YNiSb(100) on a Ho₂O₃(110) substrate by ML-r2SCAN+rVV10 (remark: this method failed a lab check) → work of separation W_sep 1.4 J m⁻²
Ir(001) on Ga₂O₃(0001) (corundum type) by ML-r2SCAN+rVV10 with HSE06 band edges → electron barrier height 1.9 eV
Nb₃Au/AlGaN₂(000-1) interface by ML-DFT (r2SCAN) → interfacial energy 0.6 J m⁻²
rhombohedral SiNBr (R-3m, rhombohedral), nitrogen self-interstitial, defect formation energy minimized over growth conditions by ML-r2SCAN+rVV10 with HSE06 band edges (remark: further charges may be stable) → defect formation energy at mid-gap 4.7 eV
orthorhombic PdCu₃Al₂ (Fddd, orthorhombic) by ML-DFT (r2SCAN) → ωp 6.5 eV
rhombohedral LiAsF₆ (R-3, rhombohedral), interstitial hydrogen atom by ML-hybrid DFT (HSE06) (remark: further charges may be stable) → ε(0/-) − Ev 6.1 eV
triclinic NbO₂F₂(10-2) (P-1, triclinic), from the bulk band edges by ML-hybrid DFT (HSE06) → ionization potential (IP) 8.9 eV
SrTa3CuPdO11 (P-1) by ML-r2SCAN+rVV10 → me* 2.2 m₀
triclinic SrYNiSnTe₄Ru (P-1, triclinic) by ML-r2SCAN+rVV10 → shear modulus of elasticity 27 GPa
SiO2–Ta2O5 glass (98.5 mol% SiO2, 1.5 mol% Ta2O5) by ML-DFT (r2SCAN) (remark: a learned potential made the glass) → energy of formation per atom -2.9 eV atom⁻¹
non-crystalline Ge₂₆S₄₄Se₂₇Si₃ by ML-r2SCAN+D3 (remark: a learned potential made the glass) → energy of formation per atom -0.2 eV atom⁻¹
Ti₂Ga/ZnO(10-10) interface by ML-DFT (r2SCAN) → interfacial energy -2.1 J m⁻²